## Sc₆Mn₃Cu₃P₄I₅ (Pm, monoclinic)
ML-r²SCAN results
minimum plasma frequency: 0.23 eV

## CePdAg (Pnma)
ML-r²SCAN results
minimum plasma frequency: 2.53 eV

## Sc₃Zr₅ (Cmmm, orthorhombic)
ML-r²SCAN results
minimum plasma frequency: 3.11 eV

## Hf₄Zn₃Si (Pmmm, orthorhombic)
ML-r²SCAN results
minimum plasma frequency: 2.91 eV

## AgMgIn₂Te₄ (Fmm2, orthorhombic)
ML-r²SCAN+rVV10 results
minimum plasma frequency: 1.24 eV

## Ga₁₅SnO₂₄ (C2, monoclinic)
ML-r²SCAN results
minimum plasma frequency: 1.14 eV

## BaGaAg₂Zn (Imm2, orthorhombic)
ML-r²SCAN results
minimum plasma frequency: 3.88 eV

## Co₃GeSe₅ (P2/m, monoclinic)
ML-r²SCAN results
minimum plasma frequency: 1.42 eV

## Sr₄MnGaGe₇Pd₇ (I4/mmm, tetragonal)
ML-r²SCAN results
minimum plasma frequency: 2.45 eV

## Mg5Ag (P4/mmm)
ML-r²SCAN results
minimum plasma frequency: 7.04 eV

## Ti₂WCo (P4/mmm, tetragonal)
ML-r²SCAN results
minimum plasma frequency: 3.58 eV

## Y₉Sc₆Al₅Ge₁₅ (Pmmn, orthorhombic)
ML-r²SCAN results
minimum plasma frequency: 1.30 eV

## LaRuIrMo (P1, triclinic)
ML-r²SCAN results
minimum plasma frequency: 2.12 eV

## Al₄InGa (Cmcm, orthorhombic)
ML-r²SCAN results
minimum plasma frequency: 7.43 eV

## PrTi₁₂TlRh₃W₉ (P6̄m2, hexagonal)
ML-r²SCAN results
minimum plasma frequency: 1.89 eV

## HfTiAl₆ (P4/mmm, tetragonal)
ML-r²SCAN results
minimum plasma frequency: 5.23 eV

## CaPtCu (Imma, orthorhombic)
ML-r²SCAN results
minimum plasma frequency: 3.73 eV

## TiRh₂Ga (Amm2, orthorhombic)
ML-r²SCAN results
minimum plasma frequency: 1.89 eV

## Y8IrAl2 (C2/m)
ML-r²SCAN results
minimum plasma frequency: 1.65 eV

## Ni₂CuZn₃ (Cmmm, orthorhombic)
ML-r²SCAN results
minimum plasma frequency: 5.75 eV

## V2S3 (P21/m)
ML-r²SCAN results
minimum plasma frequency: 0.23 eV

## Ca2AgAu2Al (Ibam)
ML-r²SCAN results
minimum plasma frequency: 2.87 eV

## Ir₃NiMg₂ (P4/mmm, tetragonal)
ML-r²SCAN results
minimum plasma frequency: 3.96 eV

## LaPd₂Si₂ (P4/nmm, tetragonal)
ML-r²SCAN results
minimum plasma frequency: 3.07 eV